{"compound": "PtBa2SbN", "space_group": "P4/mmm, no. 123", "method": "ML-DFT (r2SCAN)", "unscreened plasma frequency [eV]": 4.32}